{"formula": "Ac2Hf2C3(31-1) surface", "sg": "C2/m", "xc": "ML-r²SCAN", "tensile surface stress averaged over directions [N/m]": 1.43}